Machine-learning estimates for possibly hypothetical materials:

compound & space group & case & functional & remark & result \\
\hline
rhombohedral Bi6As2PdO10 & R-3m, #166 & - & ML-r²SCAN+rVV10 & - & electron effective mass m* 0.9 m0 \\
tetragonal BaSr4Au2O8 & I4/mmm, #139 & Ba_Au & ML-DD-RSH-CAM & further charges may be stable & ε(0/-) − E_v 2.2 eV \\
RhTe2–single-layer PtSe2 interface & - & - & ML-r²SCAN+rVV10 with HSE06 band edges & this method failed a lab check & electron Schottky barrier 0.8 eV \\
MgAu2HfO4 & C2/c & N on O's site & an ML model of the study of a defect (r²SCAN, against HSE06's band edges, with one trapped carrier's self-interaction removed) & further charges may be stable & energy of formation of the defect with the Fermi energy at the gap centre, in the growth limit that favours it 3.9 eV \\
Pnma LaYO3(100) on P4mm BaTiO3(110), fit 2 & - & - & ML-r²SCAN+rVV10 with HSE06 band edges & - & valence band offset (LaYO3 relative to BaTiO3) -0.2 eV \\
orthorhombic BaCaMgAsP & Cmc2_1, #36 & - & ML-r²SCAN+rVV10 & without LO-TO splitting & highest-frequency Γ mode without LO–TO splitting 318 1/cm \\
InGaP2 (112) [zincblende (110)]/NaI (100) heterostructure & - & - & ML-r²SCAN+rVV10 with HSE06 band edges & - & valence band offset (InGaP2 relative to NaI) 1.2 eV \\
Sb (0001) in contact with Zr-terminated SrZrO3 (101) & - & - & ML-r²SCAN+rVV10 with HSE06 band edges & - & electron Schottky barrier 2.8 eV \\
tetragonal Rh7TiAl8 & P4/mmm, #123 & - & ML-DFT (r2SCAN) & - & E_f -1.1 eV atom⁻¹ \\
AuCu on ZnO(000-1) & - & - & ML-DFT (r2SCAN) & - & interfacial energy per unit area (γ_int) 1.1 J/m2 \\
PdCu on AlP(110) & - & - & ML-r²SCAN with HSE06 band edges & this method failed a lab check & electron Schottky barrier 0.8 eV \\
triclinic Ba3LiSn3Ge & P1, #1 & - & ML-r²SCAN+rVV10 & - & estimated electronic band gap 0.0 eV \\
Re3Zr/SiO2 gate stack & - & - & ML-DFT (r2SCAN) & a learned potential made the glass; this method failed a lab check & WF_eff 3.9 eV \\
tetragonal Rb2ZnSnTe4 & I4_1, #80 & - & ML-r²SCAN+rVV10 & - & bulk modulus B_0 18 GPa \\
triclinic Bi8MgSi7O28 & P1, #1 & - & ML-DFT (r2SCAN) & - & bulk modulus B_0 75 GPa \\
monoclinic Ca6TaAg2S4 & P2_1/c, #14 & - & ML-r²SCAN+D4 & - & bulk modulus B_0 49 GPa \\